Estimates, from a fitted model

# ML-estimated elastic constant C12 [GPa]; ML-estimated heat of formation [eV/atom]; ML-estimated shear modulus [GPa]
Mo₃P₇, 100 -0.52 126
CoLiMn, 37 -0.03 31.6
Pr2Ga9FeGe2, 48 -0.42 40.8
Al₁.₂₇Pd₂.₇₃, 140 -0.8 57
Pd₀.₂₅Pt₀.₇₅, 230 -0.01 64
P63 KAgSO4, 37 -1.6 14.7
Br₂C₃F₄ISr₂, 17 -2.0 11.5
CeTaVCoRh, 90 -0.39 47.1